MnPt$_{3}$Th$_{2}$ intermetallic [C2/m, No. 12]; ML-r2SCAN; plasma frequency 2.5 eV